# A fitted model's guesses for possibly hypothetical materials

Q: What does ML-r2SCAN meta-GGA give for YMg2Ga9 (space group P4/mmm)?
A: The imaginary part of the dielectric constant at a wavelength of 633 nm is 29.4.

Q: What does ML-r2SCAN+rVV10 give for Sc4Zn3Sb8 (space group I-42m)?
A: The imaginary part of the dielectric constant at a wavelength of 633 nm is 21.8.

Q: What does ML-r2SCAN+U give for Cu6NiO8 (space group Fm-3m)?
A: The imaginary part of the dielectric constant at a wavelength of 633 nm is 4.7.

Task: estimate the ML-r2SCAN meta-GGA result for LuGa2 (space group Fd-3m).
Answer: imaginary part of the dielectric constant at a wavelength of 633 nm 34.3